Compound, Space group, System, Theory, Result
MgRh2In, Cmcm, -, ML-r2SCAN, 550 nm reflectance 54.9 %
ZnCd3Se4, P-43m, at T = 300 K, ML-r2SCAN+rVV10, frequency at 50% cumulative lattice thermal conductivity 27.1 cm^-1
BaLa3Ti4O12, Pm, -, ML-PBEsol+U, birefringence δ 0.109
MnGe2, Fddd, -, ML-r2SCAN, cohesion energy 3.60 eV/atom
Ca3GeSb2F4, P-3m1, -, ML-r2SCAN, cohesion energy 4.57 eV/atom
LaYPd2, Fm-3m, -, ML-r2SCAN, imaginary part of the interband dielectric function at 2 eV 14.0
Ca5CeIn6, Immm, -, ML-r2SCAN, imaginary part of the interband dielectric function at 0.75 eV 36.9
CrN2, P-6m2, -, ML-r2SCAN, conduction-band effective mass along c 1.23 m₀